# Predictions of a model fitted to DFT for real and hypothetical materials (not calculations)

ML-DFT-HSE06 run on Mg3 O11 Se4 (P-1) finished: estimated E_g (direct) = 5.27 eV
ML-DFT-r2SCAN run on Cs2 F6 La1 Na1 (Fm-3m) finished: estimated E_g (direct) = 7.68 eV
ML-DFT-HSE06 run on Ca3Zn2As2Se2 (Pnnm) finished: estimated E_g (direct) = 1.50 eV
ML-GW (G₀W₀@r2SCAN) run on P2 Te3 (C2/m) finished: estimated E_g (direct) = 0.90 eV
ML-r2SCAN+rVV10 run on Mg6 S1 Te5 (C2/m) finished: estimated E_g (direct) = 1.75 eV
ML-DFT-HSE06 run on K1 Se2 Y1 (P1) finished: estimated E_g (direct) = 3.27 eV
ML-r2SCAN+U+rVV10 run on Bi2 Cu1 F12 (P-1) finished: estimated E_g (direct) = 1.34 eV
ML-DFT-HSE06 run on Cd1 Cu2 Ge1 S4 (Pmn2_1) finished: estimated E_g (direct) = 1.68 eV
ML-DFT-HSE06 run on Gd2 Mg1 O6 Sn1 (R-3) finished: estimated E_g (direct) = 5.80 eV
ML-DFT-r2SCAN run on Ca1 N2 Si1 (Pna2_1) finished: estimated E_g (direct) = 4.15 eV
ML-DFT-HSE06 run on Al12 As2 P9 Sb1 (C2/m) finished: estimated E_g (direct) = 1.66 eV
ML-PBE0 run on KSbO3 (R-3) finished: estimated E_g (direct) = 5.68 eV
ML-r2SCAN+rVV10 run on LiGaCl4 (P212121) finished: estimated E_g (direct) = 5.17 eV
ML-r2SCAN+rVV10 run on C5H5Cl5O2Ca (P-1) finished: estimated E_g (direct) = 4.46 eV
ML-r2SCAN+rVV10 run on LiLu2AgO4 (P-3m1) finished: estimated E_g (direct) = 3.54 eV
ML-DFT-HSE06 run on Co2 Hf1 O6 Sn1 (P3) finished: estimated E_g (direct) = 3.52 eV
ML-r2SCAN+rVV10 run on AgAsS3 (Pbca) finished: estimated E_g (direct) = 1.53 eV
ML-DFT-r2SCAN run on Ba1 O6 Ta2 (P2_1/c) finished: estimated E_g (direct) = 3.94 eV
ML-DFT-HSE06 run on As2 P50 Se7 (I-4) finished: estimated E_g (direct) = 1.87 eV
ML-r2SCANh run on Ba5Ta2O10 (Cmc21) finished: estimated E_g (direct) = 4.33 eV
ML-DFT-HSE06 run on As2 Mn1 O4 (P2_1/c) finished: estimated E_g (direct) = 4.28 eV
ML-DFT-HSE06 run on Ba1 Bi1 Cs1 (P-4m2) finished: estimated E_g (direct) = 1.35 eV
ML-DFT-r2SCAN run on Ba3BrF5 (P4/nmm) finished: estimated E_g (direct) = 5.94 eV
ML-r2SCAN+rVV10 run on Br2 I4 Pt1 Rb2 (I4/mmm) finished: estimated E_g (direct) = 0.69 eV